Estimates for ideal, clean interfaces

| Crystal | Method | Separation work [J/m²] |
|---|---|---|
| tetragonal BaTiO3(100) on a trigonal SrZn2P2(0001) substrate | ML-estimated r2SCAN+rVV10 | 0.93 |
| Pm-3m Ni3Si(100) on P-6m2 MoP(10-10) | ML-estimated r2SCAN+rVV10 | 4.82 |